Surrogate-model predictions for possibly hypothetical materials (not simulated directly):

According to ML-r²SCAN, tetragonal BaY₁₂Ni₆Au₃ (space group P4/mmm) has a reflectance at 450 nm of 43.5 %.

According to ML-r²SCAN, orthorhombic ScCo₂Si (space group Cmcm) has a reflectance at 450 nm of 50.3 %.

At the ML-r2SCAN+rVV10 level, Sc3YAs4 (space group C2/m) shows a reflectance at 450 nm of 39.4 %.

According to ML-r²SCAN, RhZr6In6 (space group Immm) has a reflectance at 450 nm of 48.6 %.

According to ML-r²SCAN, tetragonal Ca₅Zn₆Ga₉Ni₂Pt₃ (space group I4mm) has a reflectance at 450 nm of 54.8 %.

According to ML-r²SCAN, trigonal Y₂Ga₆Ni₃Pt₃ (space group P-3m1) has a reflectance at 450 nm of 44.9 %.

According to ML-r²SCAN, tetragonal ordered LaNiGe₀.₅Si₀.₅ (space group P4mm) has a reflectance at 450 nm of 44.4 %.

At the ML-r²SCAN level, orthorhombic V₈Mn₁₂C₅ (space group Pmmm) shows a reflectance at 450 nm of 50.9 %.

According to ML-r²SCAN, monoclinic Mg₂Cu₂Al₃ (space group C2/m) has a reflectance at 450 nm of 69.8 %.

According to ML-r²SCAN, monoclinic ZrW₄Cr (space group C2/m) has a reflectance at 450 nm of 55.4 %.

According to ML-r²SCAN, tetragonal LuPdZn₂ (space group P4mm) has a reflectance at 450 nm of 52.0 %.

According to ML-r²SCAN, CuW2Se4 (space group Imma) has a reflectance at 450 nm of 36.1 %.

At the ML-r²SCAN level, trigonal HfZr₂N₃ (space group P-3m1) shows a reflectance at 450 nm of 71.4 %.

At the ML-r²SCAN level, orthorhombic LaCaAu (space group Pnma) shows a reflectance at 450 nm of 51.7 %.

According to ML-r²SCAN, orthorhombic Rh₂Ni₃Si₅ (space group Ibam) has a reflectance at 450 nm of 44.8 %.

According to ML-r²SCAN, hexagonal Zr₁₀Pb₃Sn₃ (space group P-62m) has a reflectance at 450 nm of 45.3 %.

At the ML-r²SCAN level, MnRhZn2 (space group Cmcm) shows a reflectance at 450 nm of 52.7 %.

According to ML-r2SCAN+rVV10, trigonal TiSeTe (space group P3m1) has a reflectance at 450 nm of 33.9 %.

According to ML-r²SCAN, orthorhombic BaAl₉CuIr (space group Amm2) has a reflectance at 450 nm of 62.0 %.

According to ML-r²SCAN, TiCuTe (space group Amm2) has a reflectance at 450 nm of 41.6 %.

At the ML-r²SCAN level, Ba3PtMo3Sn2 (space group P-62m) shows a reflectance at 450 nm of 47.4 %.

At the ML-r²SCAN level, tetragonal AlGa₂Fe₉Ge₃Ru (space group P4/nbm) shows a reflectance at 450 nm of 49.6 %.

At the ML-r²SCAN level, tetragonal NbNi₂Zn₃ (space group P4/mmm) shows a reflectance at 450 nm of 47.7 %.

At the ML-r²SCAN level, YNi2Ba (space group Fm-3m) shows a reflectance at 450 nm of 50.2 %.

According to ML-r²SCAN, CrNi2AgC (space group P4/mmm) has a reflectance at 450 nm of 43.1 %.

At the ML-r²SCAN level, Ni9AlSi2 (space group P4/mmm) shows a reflectance at 450 nm of 60.7 %.

According to ML-r²SCAN, Na15Sc4 (space group I-43d) has a reflectance at 450 nm of 67.8 %.

According to ML-r²SCAN, tetragonal Ca₂Cu₃NiSi₄ (space group P-4m2) has a reflectance at 450 nm of 40.2 %.

According to ML-r²SCAN, Ba6Mg2In (space group Fmmm) has a reflectance at 450 nm of 45.2 %.

At the ML-r²SCAN level, SrNi4Ga2 (space group I4/mcm) shows a reflectance at 450 nm of 44.1 %.

At the ML-r²SCAN level, DyAg4In (space group F-43m) shows a reflectance at 450 nm of 65.1 %.

At the ML-r²SCAN level, monoclinic Al₄Cu₃Pd₂₁Rh₄ (space group Cc) shows a reflectance at 450 nm of 60.4 %.